Estimated by a model fitted to DFT

ML-estimated r²SCAN+rVV10 predicts that Zr₂Si (101) grown on Ga (111) has a work of separation of 3.14 J/m². ML-estimated r²SCAN+rVV10 predicts that LaCu₂ (101̄0) grown on NdGa₂ (101̄2) has a work of separation of 2.58 J/m².